# Properties predicted by machine learning for real and hypothetical materials (not simulated directly)

Within ML-r2SCAN, the (112) surface of Sr3GeF2 (Immm) is found to have a surface energy σ of 0.54 J m⁻².
a MgAu/diamond(111) stack was studied in ML-r²SCAN with HSE06 band edges (remark: this method failed a lab check), where its n-SBH equals 4.25 eV.
Within ML-r2SCAN, SrCGeO4 (P212121) is found to have a static dielectric constant of 9.7.
Within ML-r²SCAN+rVV10, digallium pentatelluride (P4/nnc) (temperature: 300) is found to have a directionally averaged lattice thermal conductivity κ_l at 300 K for a monoisotopic composition (Peierls–Boltzmann equation, r2SCAN) of 2.49 W m⁻¹ K⁻¹.
Within ML-r2SCAN, a (100)-oriented La2Au2Ti3O10 surface (Cmce) is found to have a VBM depth below vacuum of 5.74 eV.
a rhombohedral KTbS2(0001)/tetragonal CuInS2(101) stack was studied in ML-r²SCAN+rVV10 with HSE06 band edges (remark: 4f levels left out), where its VBO (KTbS2 relative to CuInS2) equals 1.01 eV.
a (10-11)-oriented MgCaAlTaO6 surface (P63/mmc) was studied in ML-r2SCAN, where its surface energy σ equals 1.33 J m⁻².
Within ML-r²SCAN with HSE06 band edges, the Se vacancy in La2ScSe2ClO6 (Ima2) (at the defect's most favorable μ limit) (remark: further charges may be stable) is found to have an energy of defect formation with the Fermi level at the gap centre of 0.93 eV.